## CrZnPdI [R3m], (10-11) surface
ML-r2SCAN+rVV10 results
surface energy: 0.49 J/m2

## NaCoS2 [Pna21], (100) surface
ML-r²SCAN results
surface energy: 0.38 J/m2

## monoclinic MnPdTe3 [Pm, No. 6], (100)-oriented surface
ML-RPBE results
surface energy: 0.04 J/m2

## orthorhombic RbBF4 (rubidium fluoroborate) [Pnma, No. 62], (001)-oriented surface
ML-r²SCAN results
surface energy: 0.17 J/m2

## orthorhombic TaMg6F [Amm2, No. 38], (100)-oriented surface
ML-r²SCAN results
surface energy: 0.75 J/m2

## trigonal CaMgBeP2 [P3m1, No. 156], (0001)-oriented surface
ML-r²SCAN results
surface energy: 0.72 J/m2

## monoclinic Li5Pt2 [C2/m, No. 12], (111)-oriented surface
ML-r²SCAN results
surface energy: 0.76 J/m2

## monoclinic Sr7H12Br2 [P2_1/m, No. 11], (100)-oriented surface
ML-r²SCAN results
surface energy: 0.41 J/m2

## Cs4Cd2PbGe [Amm2], (011) surface
ML-r²SCAN results
surface energy: 0.18 J/m2

## Mg5SrO6 [P-1], (001) surface
ML-r2SCAN+U results
surface energy: 0.71 J/m2

## monoclinic Sr2SnO3 [P2_1/c, No. 14], (11-1)-oriented surface
ML-r2SCAN+U results
surface energy: 0.53 J/m2

## orthorhombic Be9C3N2 [Pnnm, No. 58], (211)-oriented surface
ML-r²SCAN results
surface energy: 1.71 J/m2

## YPd7Au4 [P-1], (010) surface
ML-r²SCAN results
surface energy: 1.26 J/m2

## trigonal Sr3TiFe2O9 [P-3m1, No. 164], (10-10)-oriented surface
ML-r²SCAN results
surface energy: 1.14 J/m2

## hexagonal Au2Nb5In4 [P-6m2, No. 187], (0001)-oriented surface
ML-r²SCAN results
surface energy: 0.92 J/m2

## rhombohedral Mg3CrNi8 [R3m, No. 160], (01-18)-oriented surface
ML-r²SCAN results
surface energy: 1.93 J/m2